1. ReSbO5 (space group P21/m): ML-DFT (r2SCAN) effective mass of electrons 2.4 m_0
2. trigonal KYCd₂Te₄ (space group P-3m1, no. 164): ML-DFT (r2SCAN) electronic dielectric permittivity ε_el (r2SCAN meta-GGA) 6.6